Eu<sub>5</sub>Ga<sub>4</sub>Bi<sub>5</sub> possesses an ML-estimated characteristic Debye temperature of 200 K.